{"formula": "PtSi/Ga2AsSb(110) metal-semiconductor junction", "xc": "ML-r²SCAN", "γ_int [J/m²]": 0.5}